Estimates, from a fitted model

Columns: ML-estimated band gap [electronvolts]; ML-estimated volume per atom [Å³]; ML-estimated heat of formation [eV/atom]; ML-estimated polycrystalline Young's modulus [GPa]; ML-estimated thermal conductivity k [W/(m K)]
Sr2Si0.5Ge0.5Cl2O3 is 5.54 18.39 -2.95 72 1.37
BrLaTe is 1.93 31.6 -2.01 57 0.99
Rb2WO0.99Br5.01 is 1.20 30.8 -1.51 18.4 0.53
K0.2Rb0.8PbI3 is 2.02 43.0 -1.02 17.1 0.272
BrFeO is 2.30 18.41 -1.25 47.4 6.9
BaCu2S4Si is 3.16 20.9 -1.12 79 0.86
In3RbSb2Te2 is 0.84 36.2 -0.44 31.1 0.97
TaAg7S5.92O0.08 is 1.42 20.4 -0.36 33.8 0.289